crystal & space group & system & theory & remark & result \\
\hline
CrF$_{7}$MgSr(001) & P2$_{1}$/c, #14 & from the bulk band edges & ML-HSE06 & - & ionization energy 8.3 eV \\
ZrRh$_{3}$ deposited on Cd$_{2}$SeTe (001) & - & - & ML-r²SCAN & - & specific interfacial energy 0.5 J m⁻² \\
B$_{2}$CrW$_{3}$(111) & Fmm2, #42 & - & an ML model of the study of adsorption in HSE06+D4 (starting from r²SCAN's structures) & - & ΔE$_{ads}$ of N (HSE06-D4) -2.2 eV \\
Mn$_{2}$N$_{8}$P$_{3}$Ta$_{3}$(011) & Cmcm, #63 & - & ML-r²SCAN & - & surface energy σ 1.6 J m⁻² \\
non-crystalline Ta$_{0.66}$Bi$_{0.34}$O$_{2.16}$ & - & - & ML-r²SCAN+rVV10 & a learned potential made the glass & per-atom formation energy -2.6 eV atom⁻¹ \\
BrSbSr & P2$_{1}$/m, #11 & - & ML-r²SCAN+rVV10 & - & estimated band-gap energy 0.0 eV \\
bilayer TaSeTe & - & - & ML-r²SCAN+rVV10 & this method failed a lab check & work of separation W$_{sep}$ 0.38 J m⁻² \\
non-crystalline Ge$_{35}$Se$_{52}$Te$_{13}$ & - & - & ML-r²SCAN+rVV10 & a learned potential made the glass & per-atom formation energy -0.1 eV atom⁻¹ \\
cesium erbium thallium oxide (Cs$_{2}$ErTlO$_{4}$) & No. 156 & - & ML-r²SCAN & - & static dielectric constant κ 14 \\
FeGa$_{2}$Ni$_{2}$ & Cmmm, #65 & - & ML-r²SCAN & - & enthalpy of formation -0.2 eV atom⁻¹ \\
amorphous SiO2/HfO2 with an oxide layer of 75% Ca and 25% Ti & - & - & ML-r²SCAN & a learned potential made the glass; this method failed a lab check; the HfO2 is largely crystalline & gate threshold voltage shift -0.66 V \\
AlGaAs (Al content 37.5%)/InAlP (In content 87.5%) interface, pseudomorphic on In$_{0.875}$Al$_{0.125}$As(001) & - & - & ML-HSE06 + SOC & this method failed a lab check & electron barrier from Al$_{0.375}$Ga$_{0.625}$As into In$_{0.875}$Al$_{0.125}$P 0.0 eV \\
ferroelectric orthorhombic HfO$_{2}$ (100)/cubic Cu$_{3}$NbSe$_{4}$ (110) interface & - & - & ML-r²SCAN+rVV10 & this method failed a lab check & W$_{sep}$ 0.7 J m⁻² \\
hexagonal CaIn$_{2}$P$_{2}$ (0001)/1T-PdTe$_{2}$ (0001) interface & - & - & ML-r²SCAN+rVV10 & this method failed a lab check & W$_{sep}$ 1.4 J m⁻² \\
Hf$_{8}$Ho$_{6}$S$_{36}$Sc$_{4}$Sr$_{5}$ & P4nc, #104 & - & ML-r²SCAN & - & K$_{0}$ 69 GPa \\
Au(001) on TiSi-ended Ti5Si3(10−11) (Mn5Si3 structure) & - & - & ML-r²SCAN+rVV10 & this method failed a lab check & W$_{sep}$ 3.2 J m⁻² \\
non-crystalline HfAlO$_{x}$N$_{y}$ (Hf:Al = 60:40, O:N = 81:19) & - & - & ML-r²SCAN+rVV10 & a learned potential made the glass & material density 7.6 g/cm3 \\
KRbS & Pnma, #62 & $\mathrm{Sr_{K}}$ & ML-r²SCAN+rVV10 with HSE06 band edges & further charges may be stable & ε(+/0) − E$_{v}$ 3.4 eV \\
Al(SeO3)F & P21/c & - & ML-r²SCAN+U & - & valence-band hole effective mass 3 m0 \\
CsPrS$_{2}$ & R$\bar{3}$m, #166 & at a temperature of 300 K & ML-r²SCAN+rVV10 & - & isotopically pure lattice thermal conductivity 3 W/(m·K) \\
Cs2K2LiAg4HgI11 & C2 & - & ML-r²SCAN+rVV10 & - & enthalpy of formation -0.9 eV atom⁻¹ \\
Al$_{2}$La$_{3}$O$_{7}$ & I4/mmm, #139 & - & ML-r²SCAN & - & K$_{0}$ 187 GPa \\
BaIn2O4 & P21/c & interstitial H & ML-r²SCAN with HSE06 band edges & further charges may be stable & ε(+/0) − E$_{v}$ 2.7 eV \\
bilayer Mo6AgS6 & - & - & ML-r²SCAN+rVV10 & this method failed a lab check & work of separation W$_{sep}$ 0.38 J m⁻² \\